Estimates, from a fitted model

ML-estimated band gap [eV]:
tetragonal BaAl2Se4 (I4/mcm, #140), 4.12
K2SnI5.2Cl0.8, 1.52
BaSi0.1As1.9, 0.73
Ti3Tl3Cu16Si2Se18, 1.10
Cs2P2PdS6, 2.13
MnZn0.05Ni0.95Se2, 0.96
Li4.23Ga0.77TeO6, 4.74
WS2O6, 3.29
Sc0.75Y0.25H3, 2.24
KSb0.95S6Ge0.05P2, 2.77
Tl2AgLa0.8Sb0.2Br6, 2.67
Te0.27CdSe0.73, 1.48
As0.17InP0.83, 1.20
K2ZrCu2Se4, 1.75
Cd0.76Zn0.24Se, 1.84
PrB3.6O2.4, 2.36